bcc Ta, isolated Hf solute atom by ML-r2SCAN → solution energy E_sol (elemental solute reference) 0.5 eV
In (space group P6_3/mmc), isolated Si solute atom by ML-r2SCAN → solution energy E_sol (elemental solute reference) 1.2 eV
Rh, isolated Si solute atom by ML-r2SCAN → solution energy E_sol (elemental solute reference) -1.6 eV
Cu, isolated Si solute atom by ML-r2SCAN → solution energy E_sol (elemental solute reference) -0.2 eV
Co (space group P63/mmc), dilute Ru solute by ML-r2SCAN → solution energy E_sol (elemental solute reference) 0.7 eV
Ru (space group Fm-3m), isolated Se solute atom by ML-r2SCAN → solution energy E_sol (elemental solute reference) 1.7 eV
Be (space group Pm-3n), dilute Ga solute by ML-r2SCAN → solution energy E_sol (elemental solute reference) 0.8 eV
Ir (space group Fm-3m), isolated Ca solute atom by ML-r2SCAN → solution energy E_sol (elemental solute reference) 0.8 eV
Zr (space group P6/mmm), dilute Ga solute by ML-r2SCAN → solution energy E_sol (elemental solute reference) -0.8 eV
Sn (space group Fd-3m), dilute Cu solute by ML-r2SCAN → solution energy E_sol (elemental solute reference) 1.3 eV
Zn (space group Fm-3m), isolated Ge solute atom by ML-r2SCAN → solution energy E_sol (elemental solute reference) 0.7 eV
Ag, isolated Ni solute atom by ML-r2SCAN → solution energy E_sol (elemental solute reference) 0.9 eV